Properties predicted by machine learning for possibly hypothetical materials (not simulated directly)

Al substituting for Ge (AlGe) in tetragonal Ba$_3$Ge$_2$O$_7$ in I4/mmm, #139 (in the growth that favours it most) was studied in ML-r²SCAN with HSE06 band edges (remark: further charges may be stable), where its formation energy with the Fermi level at midgap equals 0.33 eV. Within ML-r²SCAN+rVV10 with HSE06 band edges, N substituting for Te (NTe) in rhombohedral InSiTe in R$\bar{3}$m, #166 (in the growth that favours it most) (remark: further charges may be stable) is found to have a formation energy with the Fermi level at midgap of 2.80 eV. La substituting for Ca (LaCa) in trigonal CaAs$_2$O$_6$ in P$\bar{3}$1m, #162 (in the growth that favours it most) was studied in ML-r²SCAN with HSE06 band edges (remark: further charges may be stable), where its formation energy with the Fermi level at midgap equals -0.26 eV. Within ML-r²SCAN with HSE06 band edges, a F self-interstitial (F$_{i}$) in rhombohedral BaF$_4$ in R$\bar{3}$m, #166 (in the growth that favours it most) (remark: further charges may be stable) is found to have a formation energy with the Fermi level at midgap of 1.06 eV. A Tl vacancy defect (VTl) in rhombohedral Tl$_2$Be$_3$Te$_{11}$P$_2$ in R$\bar{3}$, #148 (in the growth that favours it most) was studied in ML-r²SCAN+rVV10 with HSE06 band edges (remark: further charges may be stable), where its formation energy with the Fermi level at midgap equals 0.22 eV. Interstitial H (H$_{i}$) in monoclinic Sc$_2$Se$_2$S in C2/m, #12 was studied in an ML model of the study of a defect (r²SCAN, against HSE06's band edges) (remark: further charges may be stable), where its defect formation energy E$_f$ (E$_F$ at midgap, most favorable chemical potentials) equals 1.16 eV. Within an ML model of the study of a defect (r²SCAN, against HSE06's band edges), Co substituting for Fe (CoFe) in monoclinic Ti$_2$Fe$_2$O$_7$ in C2/m, #12 (remark: further charges may be stable) is found to have a defect formation energy E$_f$ (E$_F$ at midgap, most favorable chemical potentials) of 0.96 eV. Within ML-r²SCAN with HSE06 band edges, a Li self-interstitial (Li$_{i}$) in rhombohedral Li$_8$RbBO$_9$ in R$\bar{3}$, #148 (in the growth that favours it most) (remark: further charges may be stable) is found to have a formation energy with the Fermi level at midgap of 1.12 eV. Within ML-r²SCAN with HSE06 band edges, an Al vacancy defect (VAl) in trigonal Al$_2$Mg$_2$S$_5$ in P$\bar{3}$m1, #164 (in the growth that favours it most) (remark: further charges may be stable) is found to have a formation energy with the Fermi level at midgap of 0.96 eV. Within ML-r²SCAN with HSE06 band edges, interstitial H (H$_{i}$) in tetragonal AlAgSe$_2$ in I$\bar{4}$2d, #122 (in the growth that favours it most) (remark: further charges may be stable) is found to have a formation energy with the Fermi level at midgap of 1.75 eV. Within ML-r²SCAN+rVV10 with HSE06 band edges, a La vacancy defect (VLa) in monoclinic Ag$_5$LaS$_4$ in C2/m, #12 (in the growth that favours it most) (remark: further charges may be stable) is found to have a formation energy with the Fermi level at midgap of 1.35 eV. A Te self-interstitial (Te$_{i}$) in monoclinic SnTe$_2$ in P2$_1$/c, #14 (in the growth that favours it most) was studied in ML-r²SCAN+rVV10 with HSE06 band edges (remark: further charges may be stable), where its formation energy with the Fermi level at midgap equals 0.67 eV. Within ML-r²SCAN with HSE06 band edges, Mg substituting for Cu (MgCu) in hexagonal CuY$_3$GeSe$_7$ in P6$_3$, #173 (in the growth that favours it most) (remark: further charges may be stable) is found to have a formation energy with the Fermi level at midgap of 0.79 eV. Li substituting for Sr (LiSr) in monoclinic Zr$_3$Sr$_2$O$_8$ in C2/m, #12 (in the growth that favours it most) was studied in ML-r²SCAN with HSE06 band edges (remark: further charges may be stable), where its formation energy with the Fermi level at midgap equals 0.80 eV. An O vacancy defect (VO) in hexagonal ZrK$_2$Ge$_3$O$_9$ in P6$_3$/m, #176 was studied in an ML model of the study of a defect (r²SCAN, against HSE06's band edges) (remark: further charges may be stable), where its defect formation energy E$_f$ (E$_F$ at midgap, most favorable chemical potentials) equals 0.67 eV. Within ML-r²SCAN with HSE06 band edges, O on the Cl site (OCl) in orthorhombic CrBaO$_2$Cl in Cmcm, #63 (in the growth that favours it most) (remark: further charges may be stable) is found to have a formation energy with the Fermi level at midgap of 1.50 eV. Er substituting for Zn (ErZn) in trigonal ordered Mg$_{0.5}$Zn$_{0.5}$Se$_{0.5}$S$_{0.5}$ in P3m1, #156 (in the growth that favours it most) was studied in ML-r²SCAN with HSE06 band edges (remark: further charges may be stable), where its formation energy with the Fermi level at midgap equals 0.41 eV. Na substituting for Cd (NaCd) in tetragonal ordered Cd$_{0.5}$Zn$_{0.5}$GeP$_2$ in I$\bar{4}$, #82 (in the growth that favours it most) was studied in ML-r²SCAN with HSE06 band edges (remark: further charges may be stable), where its formation energy with the Fermi level at midgap equals 1.05 eV. Within an ML model of the study of a defect (r²SCAN, against HSE06's band edges), interstitial In (In$_{i}$) in orthorhombic ZnCuBaPTe in Pnma, #62 (remark: further charges may be stable) is found to have a defect formation energy E$_f$ (E$_F$ at midgap, most favorable chemical potentials) of 3.35 eV. Within ML-r²SCAN+rVV10 with HSE06 band edges, N substituting for S (NS) in monoclinic Mg$_3$Se$_2$S in Cc, #9 (in the growth that favours it most) (remark: further charges may be stable) is found to have a formation energy with the Fermi level at midgap of 1.38 eV. Within an ML model of the study of a defect (r²SCAN, against HSE06's band edges, with one trapped carrier's self-interaction removed), Zn on Ga's site in GaGeO3 in P-31m (remark: further charges may be stable) is found to have a defect formation energy E$_f$ (E$_F$ at midgap, most favorable chemical potentials) of 1.85 eV. Bi substituting for Cu (BiCu) in monoclinic CuSrSbOSe$_2$ in P2$_1$/m, #11 (in the growth that favours it most) was studied in ML-r²SCAN with HSE06 band edges (remark: further charges may be stable), where its formation energy with the Fermi level at midgap equals 2.72 eV. Within ML-r²SCAN with HSE06 band edges, Sr vacancy in SrBi6V4O20 in P-1 (in the growth that favours it most) (remark: further charges may be stable) is found to have a formation energy with the Fermi level at midgap of 0.76 eV. Ca substituting for K (CaK) in monoclinic K$_4$(H$_2$P$_2$O$_7$)$_2$·H$_2$O in C2/c, #15 (in the growth that favours it most) was studied in ML-r²SCAN with HSE06 band edges (remark: further charges may be stable), where its formation energy with the Fermi level at midgap equals 1.16 eV. Within ML-r²SCAN with HSE06 band edges, a Fe self-interstitial (Fe$_{i}$) in trigonal Fe$_4$Mn$_7$MgO$_{12}$ in P$\bar{3}$c1, #165 (in the growth that favours it most) (remark: further charges may be stable) is found to have a formation energy with the Fermi level at midgap of 3.38 eV. Within ML-r²SCAN+rVV10 with HSE06 band edges, a S vacancy defect (VS) in monoclinic Ge$_2$P$_2$S$_6$ in Pc, #7 (in the growth that favours it most) (remark: further charges may be stable) is found to have a formation energy with the Fermi level at midgap of 0.75 eV. Within ML-r²SCAN+rVV10 with HSE06 band edges, Na on S's site in Na2Cu2Zr3S8 in C2/m (in the growth that favours it most) (remark: further charges may be stable) is found to have a formation energy with the Fermi level at midgap of 1.89 eV. Within ML-r²SCAN with HSE06 band edges, Ag vacancy in K3AgSn3Se8 in P4/nbm (in the growth that favours it most) (remark: further charges may be stable) is found to have a formation energy with the Fermi level at midgap of 0.37 eV. Within ML-r²SCAN with HSE06 band edges, Pm on Gd's site in TlGdSe2 in P63/mmc (in the growth that favours it most) (remark: further charges may be stable) is found to have a formation energy with the Fermi level at midgap of 0.03 eV. Mg substituting for Al (MgAl) in monoclinic AlTlGeS$_3$ in P2$_1$/m, #11 (in the growth that favours it most) was studied in ML-r²SCAN with HSE06 band edges (remark: further charges may be stable), where its formation energy with the Fermi level at midgap equals -0.22 eV. Ca substituting for As (CaAs) in hexagonal AsN in P6$_3$mc, #186 was studied in an ML model of the study of a defect (r²SCAN, against HSE06's band edges, with one trapped carrier's self-interaction removed) (remark: further charges may be stable), where its defect formation energy E$_f$ (E$_F$ at midgap, most favorable chemical potentials) equals 1.85 eV. La substituting for Ba (LaBa) in orthorhombic SrBa$_2$O$_3$ in Immm, #71 (in the growth that favours it most) was studied in ML-r²SCAN with HSE06 band edges (remark: further charges may be stable), where its formation energy with the Fermi level at midgap equals -1.80 eV.